Estimated by a model fitted to DFT

When substitutional zinc on the zirconium sublattice next to a Li_i interstitial in Hf0.5Zr0.5O2 in hafnia's polar orthorhombic form, with Hf and Zr in alternate (001) planes is calculated with ML-HSE06, the neutral complex dissociation energy is 5.1 eV.

We ran ML-predicted HSE06 on a complex of germanium substituting for aluminum and a fluorine atom at an interstitial site in α-Al2O3 (R-3c) (remark: shallow levels aren't counted) and found that its transition level above valence band (+2/+1) is 0.28 eV.

We ran ML-HSE06 on As on the Hf site next to Lu at a Hf site in monoclinic HfO2 (remark: shallow levels aren't counted) and found that its transition level above valence band (0/-2) is 3.5 eV.

When Al substituting for Si next to Cl on the C sublattice in 4H-SiC is calculated with ML-estimated HSE06, the binding energy (positive if they attract) (between neutral defects) is 3.68 eV.

When the Ba-on-Zr substitution immediately neighbouring a single Be atom replacing Zr in monoclinic ZrO2 is calculated with estimated HSE06, the charge-neutral pair binding energy is 2.4 eV.

When the Zr_Ga-V_Ga complex in zinc-blende GaAs (F-43m) is calculated with ML-predicted HSE06, the stabilization energy of the pair in Zr_Ga(+1) + v_Ga(-2) → Zr_Ga–v_Ga(-1) is 0.8 eV.

When Ge substituting for In paired with an interstitial Li atom at nearest-neighbour distance in bixbyite In2O3 (Ia-3) is calculated with ML-HSE06, the binding energy (positive if they attract) (Ge_In(+1) + Li_i(+1) → Ge_In–Li_i(+2)) is -0.17 eV.

We ran surrogate HSE06 on C on the N sublattice and the As_Al substitutional defect side by side in wurtzite AlN (remark: shallow levels aren't counted) and found that its thermodynamic +2/+1 level above the valence band is 0.06 eV.

We ran surrogate HSE06 on a single P atom replacing Si directly beside the Si interstitial in silicon (remark: shallow levels aren't counted) and found that its 0/-1 ionization level above the VBM is 0.83 eV.

When substitutional S on the O sublattice next to a F atom at an interstitial site in low quartz (SiO2) is calculated with ML-estimated HSE06, the binding energy (positive if they attract) (between neutral defects) is 1.96 eV.

We ran ML-predicted HSE06 on a vacancy on the O sublattice as a nearest neighbour of the Te_O substitutional defect in monoclinic Ga2O3 and found that its binding energy (attraction positive) for Te_O(+2) + v_O(+2) → Te_O–v_O(+4) is -0.19 eV.

When S atom at an interstitial site, q = +2 in rutile GeO2 is calculated with ML-HSE06, the rate-limiting migration barrier is 1.54 eV.

When the Mn_Mg substitutional defect with Fe at a site normally held by Mg as its nearest neighbour in rock-salt MgO is calculated with ML-estimated HSE06, the pair binding energy for a Fermi level at mid-gap is 0.3 eV.

We ran ML-HSE06 on Al replacing an In atom next to Sn replacing an In atom in ZB InP and found that its energy gain upon Al_In(0) + Sn_In(+1) → Al_In–Sn_In(+1) is -0.02 eV.

We ran estimated HSE06 on Be at an interstitial site with the Cl-on-C substitution as its nearest neighbour in diamond (remark: shallow levels aren't counted) and found that its +2/+1 ionization level above the VBM is 2.18 eV.

When the Fe_Ga-Sb_Ga complex in InGaZnO4 (P2/m) (an ordered alloy) is calculated with surrogate HSE06 (remark: shallow levels aren't counted), the location of ε(+2/+1) above the valence band edge is 1.97 eV.

When the nearest-neighbour pair of Y substituting for Mo and Ba at a site normally held by Mo in bulk 2H-MoS2 is calculated with ML-HSE06 (remark: shallow levels aren't counted), the (-2/-3) level measured from the valence band maximum is 1.31 eV.